Machine-learning estimates, not calculations

formula  case  functional  binding energy (positive if they attract) (Na_Hf(0) + Zr_Hf(0) → Na_Hf–Zr_Hf(0)) [eV]
m-hafnium oxide  (Na<sub>Hf</sub>–Zr<sub>Hf</sub>) defect complex  surrogate HSE06  0